Machine-learning estimates for real and hypothetical materials (not first-principles results).

ML-r²SCAN+rVV10 gives Pnnm Ti2Se(100) on P2/c LuTaO4(010) (remark: this method failed a lab check) a work of separation (WoS) of 1.6 J m⁻².
ML-r²SCAN+rVV10 gives Cmce CoGe2(110) on P42/mnm Ti2N(110), fit 3 (remark: this method failed a lab check) a work of separation (WoS) of 4.4 J m⁻².
ML-r²SCAN+rVV10 gives zirconium disilicide (021) covered by HoMg(100), coincidence cell 2 (remark: this method failed a lab check) a work of separation (WoS) of 3.1 J m⁻².
ML-r²SCAN+rVV10 predicts that CuAl(001) covered by titanium nitride (100) (remark: this method failed a lab check) has a work of separation (WoS) of 1.7 J m⁻².
ML-r²SCAN+rVV10 gives LaPt2(111) covered by molybdenum phosphide (10-10) (remark: this method failed a lab check) a work of separation (WoS) of 3.2 J m⁻².
ML-r²SCAN+rVV10 predicts that I-42d MgSiAs2(100) on P3121 BiPO4(10-10) (remark: this method failed a lab check) has a work of separation (WoS) of 1.1 J m⁻².
ML-r²SCAN+rVV10 gives Cmmm BiTi8O7(010) on Pbca PdSe2(001) (remark: this method failed a lab check) a work of separation (WoS) of 1.3 J m⁻².
ML-r²SCAN+rVV10 gives manganese(II) fluoride (101) covered by PtTe(0001) (remark: this method failed a lab check) a work of separation (WoS) of 0.4 J m⁻².
ML-r²SCAN+rVV10 gives Sr2In2O5(100) covered by TaNi3(010) (remark: this method failed a lab check) a work of separation (WoS) of 3.2 J m⁻².
ML-r²SCAN+rVV10 gives sodium fluoride (100) covered by Ag2ZnSiO4(010) (remark: this method failed a lab check) a work of separation (WoS) of 0.6 J m⁻².
ML-r²SCAN+rVV10 gives ferroelectric orthorhombic hafnium oxide (100) covered by AuSn4(001) (remark: this method failed a lab check) a work of separation (WoS) of 0.5 J m⁻².
ML-r²SCAN+rVV10 gives C2 BaTi2O5(10-1) on Pnnm FeSe2(010), fit 2 (remark: this method failed a lab check) a work of separation (WoS) of 0.8 J m⁻².
ML-r²SCAN+rVV10 predicts that barium telluride (100) covered by BaAu2P4(001) (remark: this method failed a lab check) has a work of separation (WoS) of 0.6 J m⁻².
ML-r²SCAN+rVV10 gives thorium mononitride (100) covered by Nb3Pt(100) (remark: this method failed a lab check) a work of separation (WoS) of 3.0 J m⁻².
ML-r²SCAN+rVV10 predicts that BaNbO3(100) covered by Mo2GaC(10-10) (remark: this method failed a lab check) has a work of separation (WoS) of 1.6 J m⁻².
ML-r²SCAN+rVV10 predicts that R-3m Sb(0001) on P6/mmm LaCu2(0001) (remark: this method failed a lab check) has a work of separation (WoS) of 1.7 J m⁻².
ML-r²SCAN+rVV10 predicts that cadmium telluride (100) covered by silver molybdate (111) (remark: this method failed a lab check) has a work of separation (WoS) of 1.0 J m⁻².
ML-r²SCAN+rVV10 gives PtAl(110) covered by indium(101) (remark: this method failed a lab check) a work of separation (WoS) of 2.2 J m⁻².
ML-r²SCAN+rVV10 predicts that yttrium nitride (100) covered by TlAgTe(001) (remark: this method failed a lab check) has a work of separation (WoS) of 0.8 J m⁻².
ML-r²SCAN+rVV10 predicts that rhombohedral alumina(0001) covered by tetragonal barium titanate (110) (remark: this method failed a lab check) has a work of separation (WoS) of 1.7 J m⁻².
ML-r²SCAN+rVV10 gives triclinic HZO(101) [baddeleyite (-101)] covered by titanium ditelluride (0001) (remark: this method failed a lab check) a work of separation (WoS) of 0.4 J m⁻².
ML-r²SCAN+rVV10 gives Ag2GeS3(100) covered by Ti6O(0001) (remark: this method failed a lab check) a work of separation (WoS) of 3.5 J m⁻².
ML-r²SCAN+rVV10 gives monoclinic hafnium oxide (10-1) covered by Pd3Sn(100), coincidence cell 3 (remark: this method failed a lab check) a work of separation (WoS) of 1.5 J m⁻².
ML-r²SCAN+rVV10 gives tetragonal barium titanate (100) covered by zirconium diboride (10-11) (remark: this method failed a lab check) a work of separation (WoS) of 2.0 J m⁻².
ML-r²SCAN+rVV10 predicts that yttrium phosphate (110) covered by niobium(110) (remark: this method failed a lab check) has a work of separation (WoS) of 1.3 J m⁻².
ML-r²SCAN+rVV10 predicts that palladium silicide (10-10) covered by tin monoxide (001) (remark: this method failed a lab check) has a work of separation (WoS) of 1.3 J m⁻².
ML-r²SCAN+rVV10 gives ruthenium diarsenide (010) covered by beryllium aluminate (101) (remark: this method failed a lab check) a work of separation (WoS) of 0.9 J m⁻².
ML-r²SCAN+rVV10 predicts that gallium arsenide (111)B covered by ScAl3C3(0001) (remark: this method failed a lab check) has a work of separation (WoS) of 2.3 J m⁻².
ML-r²SCAN+rVV10 predicts that indium niobate (010) covered by chromium aluminum carbide (0001) (remark: this method failed a lab check) has a work of separation (WoS) of 2.7 J m⁻².
ML-r²SCAN+rVV10 predicts that silver indium selenide (110) covered by iron rhodium (100) (remark: this method failed a lab check) has a work of separation (WoS) of 2.1 J m⁻².
ML-r²SCAN+rVV10 predicts that hafnium dihydride (101) covered by molybdenum disilicide (001) (remark: this method failed a lab check) has a work of separation (WoS) of 2.9 J m⁻².
ML-r²SCAN+rVV10 predicts that rubidium calcium fluoride (110) covered by hafnium nitride (100) (remark: this method failed a lab check) has a work of separation (WoS) of 1.1 J m⁻².